a-Sc₂O₃-GeO₂-Al₂O₃ (molar ratio 59.8:29.1:11.1) / an ML model of a learned potential / mass density 3.8 g/cc
amorphous As55La25Y20 oxynitride with 33% N / an ML model of a learned potential / mass density 5.1 g/cc
a-Se₅₁Sb₂₂Ge₁₄Ga₁₃ / an ML model of a learned potential / mass density 5.0 g/cc
a-Si₀.₃₈Sc₀.₃₁Al₀.₂₄La₀.₀₇O₁.₀₁N₀.₄₅ / an ML model of a learned potential / mass density 3.5 g/cc
amorphous Au61Si16Ta16Y7 oxide / an ML model of a learned potential / mass density 5.1 g/cc
a-As₄₃S₃₅Si₁₆Se₆ / an ML model of a learned potential / mass density 3.0 g/cc
a-La₂O₃-SiO₂ (molar ratio 56.2:43.8) / an ML model of a learned potential / mass density 5.4 g/cc
a-Se₇₉Si₁₅Sb₆ / an ML model of a learned potential / mass density 3.8 g/cc